ScYOS2 (P4/nmm, no. 129) by ML-r2SCAN shifted to the HSE06 gap => refractive index in the long-wavelength limit 2.5
ZnLi8B2C8 (C2/c, no. 15) by ML-r2SCAN shifted to the HSE06 gap => refractive index in the long-wavelength limit 2.5
Ca3SO6 (P21/c) by ML-r2SCAN shifted to the HSE06 gap => refractive index in the long-wavelength limit 1.8
Ir2CaO4 (Fd-3m, no. 227) by ML-r2SCAN shifted to the HSE06 gap => refractive index in the long-wavelength limit 2.3
Sr6SbAs3 (Cmc2_1, no. 36) by ML-r2SCAN+rVV10 shifted to the HSE06 gap => refractive index in the long-wavelength limit 2.7
Ag3La2CeO6 (C2/m) by ML-r2SCAN+U shifted to the HSE06 gap => refractive index in the long-wavelength limit 2.0
Ga10CdLa2O19 (C2, no. 5) by ML-r2SCAN shifted to the HSE06 gap => refractive index in the long-wavelength limit 1.9
TlGaI4 (P21/c) by ML-r2SCAN+rVV10 shifted to the HSE06 gap => refractive index in the long-wavelength limit 2.2